Machine-learning estimates, not calculations

silicon, interstitial copper complexed with interstitial oxygen (Cuᵢ–Oᵢ) by ML-estimated HSE06 hybrid DFT -> Eb for Fermi level at the conduction band minimum (energy cost of separating the pair) 0.24 eV
wurtzite GaN (space group P63mc), Zn on Ga's site next to interstitial Cl by ML-predicted HSE06 hybrid DFT -> Eb for Zn_Ga⁰ + Clᵢ¹⁺ -> (Zn_Ga-Clᵢ)¹⁺ (energy cost of separating the pair) 0.78 eV
monoclinic hafnium oxide, lutetium dopant on a hafnium site complexed with a magnesium dopant on a hafnium site (LuHf–MgHf) by ML-HSE06 hybrid DFT -> Eb for Lu_Hf¹⁻ + Mg_Hf²⁻ -> (Lu_Hf-Mg_Hf)³⁻ (energy cost of separating the pair) -0.33 eV
zincblende silicon carbide, antisite carbon on the silicon sublattice complexed with interstitial chlorine (C_Si–Clᵢ) by ML-estimated HSE06 hybrid DFT (remark: shallow levels aren't counted) -> (1+/0) defect level above the top of the valence band 2.13 eV
2H-WSe2 (space group P63/mmc), F on Se's site next to interstitial K by ML-predicted HSE06 hybrid DFT (remark: shallow levels aren't counted) -> (1+/0) defect level above the top of the valence band 0.84 eV
monoclinic gallium oxide, zinc dopant on a gallium site complexed with interstitial chlorine (Zn_Ga–Clᵢ) by ML-HSE06 hybrid DFT (remark: shallow levels aren't counted) -> (0/1-) defect level above the top of the valence band 3.28 eV
θ-alumina, antimony diffusing interstitially, charge state +3 by estimated r2SCAN meta-GGA -> migration barrier 1.4 eV
gallium phosphide, carbon dopant on a gallium site complexed with a zirconium dopant on a gallium site (CGa–ZrGa) by ML-predicted HSE06 hybrid DFT -> Eb for Fermi level in the middle of the gap (energy cost of separating the pair) -0.03 eV